Estimated by a model fitted to DFT

Calculations on a pair made of vanadium in an interstitial position and a Li-for-Zn substitution in zincite (zinc oxide) with estimated DFT-HSE06 (remark: shallow levels aren't counted) yield a double donor level (2+/1+) above E_v of 1.91 eV.
With surrogate DFT-HSE06, we obtain for a pair made of a Mg-for-Al substitution and a Mg-for-Al substitution (MgAl–MgAl) in theta-alumina (C2/m) (remark: shallow levels aren't counted) an acceptor level (0/1−) above E_v of 0.74 eV.
Calculations on a pair made of a F-for-O substitution and a Be-for-Ti substitution (FO–BeTi) in anatase titanium dioxide (I41/amd) with ML-predicted DFT-HSE06 (remark: shallow levels aren't counted) yield a double donor level (2+/1+) above E_v of 0.68 eV.
With ML-estimated DFT-HSE06, we obtain for a pair made of a Be-for-Hf substitution and a Ba-for-Hf substitution (BeHf–BaHf) in monoclinic hafnium oxide (P21/c) (remark: shallow levels aren't counted) a transition level (3−/4−) above E_v of 2.68 eV.
Calculations on a vacancy of Si next to interstitial H in α-quartz SiO2 (P3221) with surrogate DFT-HSE06 (remark: shallow levels aren't counted) yield an acceptor level (0/1−) above E_v of 3.12 eV.
Calculations on a pair made of Cr in an interstitial position and a Cd-for-Zr substitution (Cr_i–Cd_Zr) in monoclinic zirconia with surrogate DFT-HSE06 (remark: shallow levels aren't counted) yield an acceptor level (0/1−) above E_v of 3.26 eV.
With surrogate DFT-HSE06, we obtain for Cd on Ga's site next to interstitial N in wurtzite GaN (P63mc) (remark: shallow levels aren't counted) a double donor level (2+/1+) above E_v of 0.79 eV.
Calculations on S on Si's site next to interstitial Na in 4H-SiC (P63mc) with ML-estimated DFT-HSE06 (remark: shallow levels aren't counted) yield a triple donor level (3+/2+) above E_v of 1.12 eV.
With ML-DFT-HSE06, we obtain for a pair made of F in an interstitial position and a Ge-for-Ga substitution (F_i–Ge_Ga) in beta-gallium oxide (C2/m) (remark: shallow levels aren't counted) a donor level (1+/0) above E_v of 0.82 eV.
Calculations on a pair made of vanadium in an interstitial position and Se at a substitutional site in diamond cubic silicon with ML-DFT-HSE06 (remark: shallow levels aren't counted) yield a donor level (1+/0) above E_v of 0.97 eV.
With ML-predicted DFT-HSE06, we obtain for a pair made of a Hf-for-Be substitution and a C-for-O substitution (HfBe–CO) in wurtzite beryllium oxide (remark: shallow levels aren't counted) a donor level (1+/0) above E_v of 3.58 eV.
With ML-predicted DFT-HSE06, we obtain for a pair made of a Na-for-Al substitution and a Mg-for-Al substitution (NaAl–MgAl) in wurtzite aluminum nitride (remark: shallow levels aren't counted) a double acceptor level (1−/2−) above E_v of 1.69 eV.